Surrogate-model predictions

According to ML-estimated r2SCAN+rVV10, the fcc Cu (111)/orthorhombic Mo₂C (111) interface has a work of separation per unit area of 3.45 J m⁻².

According to ML-estimated r2SCAN+rVV10, the orthorhombic MgSiN₂ (100)/cubic KBr (100) interface has a work of separation per unit area of 0.41 J m⁻².

According to ML-estimated r2SCAN+rVV10, the tetragonal InBi (001)/tetragonal BAsO₄ (100) interface (remark: this method failed a lab check: work of separation) has a work of separation per unit area of 0.29 J m⁻².

According to ML-estimated r2SCAN+rVV10, the hexagonal ScB₂ (112̄0)/hexagonal Tc (0001) interface has a work of separation per unit area of 4.73 J m⁻².

At the ML-estimated r2SCAN+rVV10 level, the face-centered cubic Ag (110)/delafossite PtCoO₂ (011̄2) interface shows a work of separation per unit area of 1.64 J m⁻².

At the ML-estimated r2SCAN+rVV10 level, the tetragonal AgGaS₂ (103)/trigonal MgBe₂N₂ (101̄1) interface shows a work of separation per unit area of 0.48 J m⁻².

According to ML-estimated r2SCAN+rVV10, the orthorhombic Ca₂SnO₄ (101)/rhombohedral KLaO₂ (0001) interface has a work of separation per unit area of 0.45 J m⁻².

At the ML-estimated r2SCAN+rVV10 level, the fcc Cu (111)/tetragonal AgInS₂ (101) interface (remark: this method failed a lab check: work of separation) shows a work of separation per unit area of 1.46 J m⁻².

According to ML-estimated r2SCAN+rVV10, the body-centered tetragonal In (110)/cubic LaPt₂ (110) interface has a work of separation per unit area of 2.24 J m⁻².

At the ML-estimated r2SCAN+rVV10 level, the NaTl-type LiGa (111)/fluorite-type NiSi₂ (110) interface shows a work of separation per unit area of 1.26 J m⁻².

According to ML-estimated r2SCAN+rVV10, the hexagonal Ti₂GaC (0001)/orthorhombic BaZnOS (011) interface (remark: this method failed a lab check: work of separation) has a work of separation per unit area of 1.85 J m⁻².

At the ML-estimated r2SCAN+rVV10 level, I41/amd ScVO4(100) on P63mc CdS(10-10) shows a work of separation per unit area of 0.35 J m⁻².

According to ML-estimated r2SCAN+rVV10, the fcc Cu (111)/AlB2-type YSi₂ (101̄1) interface has a work of separation per unit area of 2.35 J m⁻².

At the ML-estimated r2SCAN+rVV10 level, the C15 LuIr₂ (110)/tetragonal CsAuCl₃ (112) interface (remark: this method failed a lab check: work of separation) shows a work of separation per unit area of 2.56 J m⁻².

At the ML-estimated r2SCAN+rVV10 level, the bcc Nb (100)/orthorhombic Pt₂Ge₃ (201) interface shows a work of separation per unit area of 4.21 J m⁻².

At the ML-estimated r2SCAN+rVV10 level, the C15 MgCu₂ (110)/L12 ScRh₃ (111) interface shows a work of separation per unit area of 3.3 J m⁻².

According to ML-estimated r2SCAN+rVV10, P42/mnm ZnF2(101) on P42/m La2Pd2O5(110) has a work of separation per unit area of 1.65 J m⁻².

At the ML-estimated r2SCAN+rVV10 level, the bcc Mo (110)/monoclinic TaON (100) interface (remark: this method failed a lab check: work of separation) shows a work of separation per unit area of 2.51 J m⁻².

At the ML-estimated r2SCAN+rVV10 level, the rhombohedral Bi (011̄2)/tetragonal ZrSiSe (001) interface shows a work of separation per unit area of 0.32 J m⁻².

At the ML-estimated r2SCAN+rVV10 level, Bi₂O₃ (1̄01) covered by Zr (0001) (remark: this method failed a lab check: a work of adhesion's change between two substrates) shows an interface separation energy of 4.05 J m⁻².

According to ML-estimated r2SCAN+rVV10, the hexagonal Hf₂S (101̄0)/trigonal TiTe₂ (0001) interface has a work of separation per unit area of 0.62 J m⁻².

At the ML-estimated r2SCAN+rVV10 level, the hexagonal WC (101̄1)/cubic LaCd (110) interface shows a work of separation per unit area of 2.7 J m⁻².

At the ML-estimated r2SCAN+rVV10 level, the cubic Mo₃Ge (100)/tetragonal W₅Si₃ (100) interface shows a work of separation per unit area of 3.93 J m⁻².

At the ML-estimated r2SCAN+rVV10 level, P4/mmm TiAl(001) on I4/mcm Ta2Ni(211) shows a work of separation per unit area of 4.88 J m⁻².